Neural-network predictions for materials that may not exist.

ML-r2SCAN predicts that HfNi2Ga on β-Ga2O3(100) has an interface energy of -0.82 J/m².
ML-r²SCAN and r²SCAN+rVV10 predicts that tetragonal TeOCl4 (No. 79) has a static dielectric constant of 8.7.
ML-r²SCAN+rVV10 gives glassy Si0.61K0.34Ba0.05O0.58N0.58 (remark: a learned potential made the glass) a density of 2.92 g/cm³.
ML-HSE06 gives tetragonal Ti6In2Cu2Ni9 (No. 123) an estimated band gap of 0.00 eV.